Estimates, from a fitted model

For each compound: ML-estimated band gap [eV]; ML-estimated shear modulus G [GPa]
SiBi, 0.74, 18.4
Na$_{0.95}$Tl$_{0.05}$In$_5$S$_8$, 2.23, 21.7
K$_4$Rb$_3$Bi$_2$I$_{13}$, 2.06, 5.5
Rb$_5$ReO$_6$, 2.51, 14.5
KSb$_{0.8}$P$_{0.2}$Se$_2$, 1.60, 8.6
Na6SnHgSe6, 2.05, 11.5
MnMoSb$_2$O$_7$, 2.29, 25.3
Ba$_2$EuWO$_6$, 1.88, 51
Mo2SeO3, 1.44, 65
Si$_3$As$_3$Pb, 0.88, 25.5
TaLi$_3$S$_4$, 3.29, 11.7
Cs0.94Rb0.06YS2, 3.87, 27.5
Al$_{0.87}$Ga$_{0.13}$P (Imm2), 2.45, 48.7
K$_{0.25}$Rb$_{2.75}$B$_3$H$_8$O$_{10}$, 6.12, 13.6
KSrCO$_3$Cl, 6.19, 19.7
SrLa$_2$HgS$_5$, 2.39, 28.8
TbTeCl, 1.76, 22.6
Cu$_5$C$_6$S$_6$, 2.61, 20.6
FeZnS2.25Mo0.75O8, 2.36, 27.8
Ga$_2$Se$_{1.21}$S$_{1.79}$, 2.68, 23.3
ZnHg$_3$(SeBr$_2$)$_2$, 2.17, 9.2
SmCd2.94Zn0.06As3, 0.52, 29.3
Ti0.707Sn0.3S2 (P-3m1), 0.84, 26.3
AgScSe$_2$, 1.35, 24.1